ML-HSE06 with spin-orbit coupling predicts that RbBeSb [P4/nmm] has a predicted E<sub>g</sub> of 1.1 eV.